Machine-learning estimates, not calculations

## periclase (MgO), Al replacing Mg neighboring K replacing Mg
ML-HSE06 hybrid DFT results
remark: shallow levels aren't counted
(+/0) defect level above the top of the valence band: 0.5 eV

## α-SnO in P4/nmm, No. 129, Si replacing O neighboring an O vacancy
ML-HSE06 hybrid DFT results
remark: shallow levels aren't counted
(4+/0) defect level above the top of the valence band: 0.32 eV

## alpha-Al2O3 in R-3c, No. 167, Fe replacing Al neighboring Y replacing Al
ML-estimated HSE06 hybrid DFT results
remark: shallow levels aren't counted
(-/2-) defect level above the top of the valence band: 7.35 eV

## β-Si3N4 in P6_3/m, No. 176, Mg replacing Si neighboring Sn replacing Si
ML-estimated HSE06 hybrid DFT results
remark: shallow levels aren't counted
(+/0) defect level above the top of the valence band: 0.07 eV

## HfSiO4 in I41/amd, Si on Hf's site next to Zn on Si's site
estimated HSE06 hybrid DFT results
remark: shallow levels aren't counted
(-/2-) defect level above the top of the valence band: 1.85 eV

## wurtzite ZnO in P6_3mc, No. 186, Ge replacing Zn neighboring Sn replacing Zn
ML-HSE06 hybrid DFT results
remark: shallow levels aren't counted
(2+/+) defect level above the top of the valence band: 2.45 eV

## 4H-SiC, In replacing C neighboring Cr in an interstitial position
ML-predicted HSE06 hybrid DFT results
remark: shallow levels aren't counted
(0/-) defect level above the top of the valence band: 3.03 eV

## rhombohedral AlLaO3, Mo replacing Al neighboring C in an interstitial position
ML-predicted HSE06 hybrid DFT results
remark: shallow levels aren't counted
(7+/4+) defect level above the top of the valence band: 1.7 eV

## beta-Ga2O3 in C2/m, vacancy of O next to interstitial Be
ML-estimated HSE06 hybrid DFT results
remark: shallow levels aren't counted
(2+/0) defect level above the top of the valence band: 3.98 eV

## alpha-quartz SiO2 in P3221, Te on O's site next to interstitial H
ML-HSE06 hybrid DFT results
remark: shallow levels aren't counted
(+/-) defect level above the top of the valence band: 5.12 eV

## diamond cubic Si in Fd-3m, O on Si's site next to Se on Si's site
ML-predicted HSE06 hybrid DFT results
remark: shallow levels aren't counted
(2+/+) defect level above the top of the valence band: 0.4 eV

## hexagonal La2O3 in P-3m1, B on La's site next to Hf on La's site
ML-estimated HSE06 hybrid DFT results
remark: shallow levels aren't counted
(-/2-) defect level above the top of the valence band: 4.84 eV

## zinc-blende ZnS in F-43m, No. 216, Ti replacing Zn neighboring H in an interstitial position
ML-estimated HSE06 hybrid DFT results
remark: shallow levels aren't counted
(3+/2+) defect level above the top of the valence band: 0.82 eV

## wurtzite AlN in P63mc, Ga on Al's site next to interstitial O
estimated HSE06 hybrid DFT results
remark: shallow levels aren't counted
(+/0) defect level above the top of the valence band: 0.5 eV

## h-BN, Hf replacing B neighboring a N vacancy
estimated HSE06 hybrid DFT results
remark: shallow levels aren't counted
(+/0) defect level above the top of the valence band: 2.53 eV

## rutile TiO2 in P42/mnm, Ga on O's site next to S on O's site
surrogate HSE06 hybrid DFT results
remark: shallow levels aren't counted
(0/-) defect level above the top of the valence band: 2.64 eV

## rutile GeO2 in P4_2/mnm, No. 136, Be replacing Ge neighboring In replacing Ge
surrogate HSE06 hybrid DFT results
remark: shallow levels aren't counted
(2-/3-) defect level above the top of the valence band: 1.95 eV

## monoclinic HfO2 in P21/c, interstitial F next to interstitial Fe
surrogate HSE06 hybrid DFT results
remark: shallow levels aren't counted
(-/3-) defect level above the top of the valence band: 5.59 eV

## cubic Sc2O3 in Ia-3, Cl on O's site next to F on O's site
surrogate HSE06 hybrid DFT results
remark: shallow levels aren't counted
(0/-) defect level above the top of the valence band: 5.43 eV

## diamond (C), B at a substitutional site neighboring Sb at a substitutional site
ML-predicted HSE06 hybrid DFT results
remark: shallow levels aren't counted
(+/0) defect level above the top of the valence band: 0.67 eV

## CuAu-I ordered GaInAs2, Br replacing As neighboring an As vacancy, ordered mixed crystal
surrogate HSE06 hybrid DFT results
remark: shallow levels aren't counted
(3+/+) defect level above the top of the valence band: 0.44 eV

## tetragonal TiSrO3, In replacing Sr neighboring S replacing O
ML-estimated HSE06 hybrid DFT results
remark: shallow levels aren't counted
(8+/7+) defect level above the top of the valence band: 0.29 eV

## ZnGaInO4 in P2/m, No. 10, Si replacing In neighboring vanadium in an interstitial position, ordered mixed crystal
surrogate HSE06 hybrid DFT results
remark: shallow levels aren't counted
(4+/3+) defect level above the top of the valence band: 1.51 eV

## monoclinic ZrO2 in P21/c, As on O's site next to Ca on Zr's site
estimated HSE06 hybrid DFT results
remark: shallow levels aren't counted
(5+/3+) defect level above the top of the valence band: 1.21 eV

## zinc-blende SiGe, Sr replacing Ge neighboring O in an interstitial position, ordered mixed crystal
estimated HSE06 hybrid DFT results
remark: shallow levels aren't counted
(-/2-) defect level above the top of the valence band: 1 eV

## cubic Y2O3, P replacing O neighboring Zr replacing Y
surrogate HSE06 hybrid DFT results
remark: shallow levels aren't counted
(+/0) defect level above the top of the valence band: 2.38 eV

## bixbyite In2O3 in Ia-3, No. 206, Li replacing In neighboring Te replacing O
surrogate HSE06 hybrid DFT results
remark: shallow levels aren't counted
(4+/2+) defect level above the top of the valence band: 1.15 eV

## CaF2 in Fm-3m, Hf on Ca's site next to O on F's site
ML-HSE06 hybrid DFT results
remark: shallow levels aren't counted
(0/-) defect level above the top of the valence band: 8.53 eV

## cuprite Cu2O, C replacing Cu neighboring Cl replacing O
ML-predicted HSE06 hybrid DFT results
remark: shallow levels aren't counted
(2+/+) defect level above the top of the valence band: 0.31 eV

## tetragonal rutile SnO2, Si replacing Sn neighboring W replacing Sn
surrogate HSE06 hybrid DFT results
remark: shallow levels aren't counted
(2+/+) defect level above the top of the valence band: 2.39 eV

## zinc-blende ZnSe in F-43m, No. 216, Be replacing Zn neighboring O in an interstitial position
ML-predicted HSE06 hybrid DFT results
remark: shallow levels aren't counted
(+/0) defect level above the top of the valence band: 0.08 eV

## diamond-cubic Ge in Fd-3m, No. 227, Fe in an interstitial position neighboring the Ge self-interstitial
ML-predicted HSE06 hybrid DFT results
remark: shallow levels aren't counted
(+/0) defect level above the top of the valence band: 0.45 eV